Ba3Zn2Ga4 (R3m) by ML-r2SCAN+rVV10 → shear modulus 22.3 GPa
F-43m AlAs(110) with a Pnma Ca<sub>2</sub>SiO<sub>4</sub>(010) overlayer by ML-r2SCAN+rVV10 with HSE06 band edges → ΔE<sub>v</sub> (Ca<sub>2</sub>SiO<sub>4</sub> relative to AlAs) -2.90 eV
Ni(001)/YB<sub>6</sub>(111) by ML-r2SCAN+rVV10 (remark: this method failed a lab check) → ideal work of separation 3.33 J/m²
AgMn2GaTe4 (I-42m), neutral Mn vacancy, Mn-rich by ML-r2SCAN+rVV10 → E<sub>f</sub> 2.38 eV
BaSrLa<sub>2</sub>Ir (P4/mmm) by ML-DFT-r2SCAN → compression modulus 28.4 GPa
Mn<sub>17</sub>H<sub>38</sub>C<sub>17</sub>Cl<sub>2</sub>O<sub>2</sub> (P1) by ML-r2SCAN+rVV10 → shear modulus 13.0 GPa
ZrN2 (P6/mmm) by ML-DFT-r2SCAN → α<sub>V</sub>/3 at 300 K 7.5 ×10⁻⁶ K⁻¹
amorphous La49Al31Sb20 oxide by ML-DFT-HSE06 (remark: a learned potential made the glass) → estimated band gap including tail states 4.78 eV
CdAl<sub>4</sub>As<sub>4</sub>Se (R3m), C dopant on an As site (CAs), in the growth that favours it most by ML-r2SCAN with HSE06 band edges (remark: further charges may be stable) → energy of defect formation with the Fermi level at the gap centre 1.19 eV
IrSn contact on InAlP<sub>2</sub>(001) by ML-DFT-r2SCAN → interfacial energy σ 0.69 J/m²
Ga7Se10 (R32), As on Se's site, in the growth that favours it most by ML-r2SCAN+rVV10 with HSE06 band edges (remark: further charges may be stable) → energy of defect formation with the Fermi level at the gap centre 0.58 eV
Cs2ReI5Br (I4mm) by ML-DFT-HSE06 → estimated energy band gap 2.11 eV
Mg<sub>11</sub>GaAg<sub>13</sub>Pd<sub>3</sub> (P-6m2) by ML-DFT-r2SCAN → shear modulus 27.1 GPa
amorphous MgCaO<sub>2</sub> gate dielectric on 4H-SiC by ML-r2SCAN with hybrid band edges (remark: a learned potential made the glass; this method failed a lab check) → ΔE<sub>c</sub> (MgCaO<sub>2</sub> relative to 4H-SiC) -0.33 eV
amorphous Ho<sub>0.6</sub>Ta<sub>0.4</sub>O<sub>1.9</sub> gate dielectric on single-layer MoS<sub>2</sub> by ML-r2SCAN with hybrid band edges (remark: a learned potential made the glass; this method failed a lab check; 4f levels left out) → ΔE<sub>c</sub> (Ho<sub>0.6</sub>Ta<sub>0.4</sub>O<sub>1.9</sub> relative to MoS<sub>2</sub>) 2.57 eV
Zr<sub>2</sub>PbAl (Fm-3m), (1 1 0) surface by ML-DFT-r2SCAN → E<sub>vac</sub> − E<sub>F</sub> 3.98 eV